Estimates for ideal, clean interfaces

the hexagonal TaS₂(0001)/A15 W(110) interface was studied in ML-estimated r2SCAN+rVV10, where its interfacial work of separation equals 2.5 J/m².
Fm-3m Th(111) on P63/mmc C(0001) was studied in ML-estimated r2SCAN+rVV10, where its interfacial work of separation equals 1.1 J/m².
Within ML-estimated r2SCAN+rVV10, the B1 LaBi(100)/hexagonal MoP(0001) interface is found to have an interfacial work of separation of 2.4 J/m².
Within ML-estimated r2SCAN+rVV10, the rhombohedral PdCoO₂(011̄2)/bct In(001) interface is found to have an interfacial work of separation of 1.6 J/m².
the tetragonal Ti₂N(210)/hexagonal Ru(101̄0) interface was studied in ML-estimated r2SCAN+rVV10, where its interfacial work of separation equals 5 J/m².
the Mn5Si3-type Ti₅Si₃(101̄0)/rhombohedral Ni₃C(011̄2) interface was studied in ML-estimated r2SCAN+rVV10, where its interfacial work of separation equals 4.7 J/m².
Within ML-estimated r2SCAN+rVV10, P63/mmc Tm(0001) on Pm-3n W(111) is found to have an interfacial work of separation of 4.2 J/m².
Within ML-estimated r2SCAN+rVV10, the GdFeO3-type SrRuO₃(010)/tetragonal TiAl₃(001) interface is found to have an interfacial work of separation of 4.8 J/m².
R-3m NaErS2(10-14) on Pmc21 AlInN2(010) [wurtzite (10-10)] was studied in ML-estimated r2SCAN+rVV10, where its interfacial work of separation equals 1 J/m².
P63/mcm Hf5Ge3(10-10) on Fm-3m KH(110) was studied in ML-estimated r2SCAN+rVV10 (remark: this method failed a lab check: work of separation), where its interfacial work of separation equals 1.3 J/m².
Within ML-estimated r2SCAN+rVV10, Cmcm NiB(111) on R-3 SbI3(10-11) (remark: this method failed a lab check: work of separation) is found to have an interfacial work of separation of 0.6 J/m².
Within ML-estimated r2SCAN+rVV10, the 413 MAX phase AlTi₄N₃(0001)/rhombohedral NaLuS₂(0001) interface (remark: this method failed a lab check: work of separation) is found to have an interfacial work of separation of 0.7 J/m².
P63/m LaBr3(11-20) on Fm-3m Li3Sb(100) was studied in ML-estimated r2SCAN+rVV10, where its interfacial work of separation equals 0.5 J/m².
Within ML-estimated r2SCAN+rVV10, the cubic Si(110)/cubic perovskite SrMnO₃(110) interface is found to have an interfacial work of separation of 2.5 J/m².
Within ML-estimated r2SCAN+rVV10, the D8m W₅Si₃(100)/orthorhombic Cs₂P₃(001) interface (remark: this method failed a lab check: work of separation) is found to have an interfacial work of separation of 0.8 J/m².
Within ML-estimated r2SCAN+rVV10, the cubic YPd₃(100)/orthorhombic LaAsTe(001) interface (remark: this method failed a lab check: work of separation) is found to have an interfacial work of separation of 2.2 J/m².